Estimates for ideal, clean interfaces

Crystal  Functional  Remark  Work of separation W_sep [J/m^2]
monoclinic BiVO4 (110)/chalcopyrite-type CuPN2 (110)  ML-predicted r2SCAN+rVV10  -  0.76
R-3m Bi(0001) on P-3m1 Hf2N2S(0001)  ML-predicted r2SCAN+rVV10  this method failed a lab check: work of separation  0.42
tetragonal W5Si3 (101)/hexagonal Ru (10-11)  ML-predicted r2SCAN+rVV10  -  5.41
tetragonal NbAs (001)/D0a TaNi3 (010)  ML-predicted r2SCAN+rVV10  -  4.78